Surrogate-model predictions

Task: estimate the ML-predicted HSE06 result for a complex of Be occupying one Zn site and substitutional Fe on the Zn site at nearest-neighbour separation in wurtzite ZnO (remark: shallow levels aren't counted).
Answer: transition level above valence band (+2/+1) 0.07 eV

Q: What does surrogate HSE06 give for a single Hf vacancy and P occupying one Hf site side by side in monoclinic HfO2?
A: The binding energy (attraction positive) for P_Hf(+1) + v_Hf(0) → P_Hf–v_Hf(+1) is 0.8 eV.

Q: What does estimated HSE06 give for a nearest-neighbor pair of a Ni_i interstitial and a N atom occupying a P site in zinc-blende InP?
A: The binding energy of the +2 complex is 0.08 eV.

Q: What does ML-predicted HSE06 give for F substituting for O in the first coordination shell of substitutional Mo on the Sn site in litharge-type SnO (remark: shallow levels aren't counted)?
A: The ε(+2/+1) referenced to the valence band edge is 0.19 eV.

Q: What does estimated HSE06 give for substitutional aluminum on the zirconium sublattice paired with tellurium replacing an oxygen atom in HfZrO4 (Pc) (an ordered alloy)?
A: The binding energy at E_F = mid-gap is 1.24 eV.

Task: estimate the ML-estimated HSE06 result for O at a site normally held by N and P on the N sublattice side by side in hexagonal BN (remark: shallow levels aren't counted).
Answer: transition level above valence band (+1/-1) 4.25 eV

Q: What does estimated HSE06 give for the first-neighbour pair formed by a single Mn interstitial and substitutional Hf on the Zn site in InGaZnO4 (P2/m) (an ordered alloy)?
A: The binding energy (positive if they attract) (Fermi level at mid-gap) is -1.28 eV.

Task: estimate the ML-HSE06 result for the Be_Al-P_Al pair in α-Al2O3 (remark: shallow levels aren't counted).
Answer: -1/-3 ionization level above the VBM 6.5 eV

Q: What does ML-estimated HSE06 give for the +1 state of interstitial B in HfSiO4 (I41/amd) (zircon-type)?
A: The diffusion barrier is 0.91 eV.

Task: estimate the ML-estimated HSE06 result for the Cl_O-V_O pair in cubic Y2O3 (remark: shallow levels aren't counted).
Answer: ε(+1/0) above the valence band maximum 4.95 eV

Task: estimate the surrogate HSE06 result for Cl(i) carrying total charge -1 in rock-salt MgO.
Answer: migration barrier 1.58 eV

Q: What does ML-estimated HSE06 give for the Fe_i-Li_i complex in CuAu-I ordered InGaAs2 (an ordered alloy)?
A: The pair binding energy for a Fermi level at mid-gap is -0.15 eV.

Q: What does ML-estimated r2SCAN give for Te-site C with an adjacent Te vacancy [+2] in zinc-blende CdTe?
A: The migration barrier is 1.44 eV.

Q: What does ML-predicted HSE06 give for a complex of Al at a Ti site and substitutional C on the O sublattice in anatase TiO2?
A: The fixed-charge binding energy for Al_Ti(-1) + C_O(+2) → Al_Ti–C_O(+1) is 0.74 eV.

Task: estimate the surrogate HSE06 result for C on the Si sublattice immediately neighbouring the Ta_Si substitutional defect in β-Si3N4.
Answer: binding energy (positive if they attract) (C_Si(+1) + Ta_Si(+1) → C_Si–Ta_Si(+2)) 0.27 eV

Q: What does ML-predicted HSE06 give for the nearest-neighbour configuration of N on the Si sublattice and the Fe interstitial in silicon (remark: shallow levels aren't counted)?
A: The transition level below conduction band (+1/0) is 0.7 eV.

Task: estimate the surrogate HSE06 result for the S_O-Li_i complex in α-quartz GeO2 (P3121).
Answer: charge-conserving binding energy for S_O(0) + Li_i(-1) → S_O–Li_i(-1) 0.59 eV

Task: estimate the ML-predicted HSE06 result for an extra, interstitial Be atom next to a N atom at an interstitial site in wurtzite GaN.
Answer: association energy for Be_i(+2) + N_i(0) → Be_i–N_i(+2) 1.01 eV

Task: estimate the surrogate HSE06 result for F occupying one Se site in the first coordination shell of an extra K atom between lattice sites in 2H-WSe2.
Answer: binding energy (positive if they attract) (F_Se(+1) + K_i(+1) → F_Se–K_i(+2)) -0.22 eV

Task: estimate the estimated HSE06 result for a Zn_La substitution beside Y replacing a La atom in hexagonal La2O3 (P-3m1).
Answer: neutral-state association energy 0.15 eV

Q: What does estimated r2SCAN give for Sc_int^+1 in wurtzite AlN?
A: The rate-limiting migration barrier is 1.9 eV.

Task: estimate the surrogate HSE06 result for interstitial K and Y occupying one Si site side by side in alpha-quartz SiO2.
Answer: complex binding energy, Y_Si(0) + K_i(+1) → Y_Si–K_i(+1) 0.83 eV

Task: estimate the ML-estimated HSE06 result for a vacant O site directly beside one Zn atom in place of a host Sc atom in bixbyite Sc2O3.
Answer: energy gain upon Zn_Sc(0) + v_O(+2) → Zn_Sc–v_O(+2) 0.94 eV

Q: What does ML-HSE06 give for a manganese interstitial beside a chromium interstitial in SiGe, ordered as zinc blende (the real alloy is random)?
A: The binding energy for Cr_i(0) + Mn_i(0) → Cr_i–Mn_i(0) is 0.83 eV.